Machine-learning estimates, not calculations

compound, method, remark, work of separation [J/m²]
cubic Fe(100)/rhombohedral PdCoO2(01-15) stack, ML-estimated r2SCAN+rVV10, -, 3.13
orthorhombic PdGe(101)/rhombohedral RbTmO2(10-11) stack, ML-estimated r2SCAN+rVV10, this method failed a lab check: work of separation, 0.63
cubic HfC(100)/cubic Rb2SnCl6(100) stack, ML-estimated r2SCAN+rVV10, this method failed a lab check: work of separation, 0.29
Fm-3m Al(111) on Fm-3m NdS(100), ML-estimated r2SCAN+rVV10, -, 1.23